| compound | theory | remark | electron barrier [eV] |
|---|---|---|---|
| Zn(0001)/single-layer HfSe$_{2}$ contact | ML-r²SCAN+rVV10 with HSE06 band edges | this method failed a lab check | 0.22 |
| Ta(110)/single-layer HfSe$_{2}$ contact | ML-r²SCAN+rVV10 with HSE06 band edges | this method failed a lab check | 0.30 |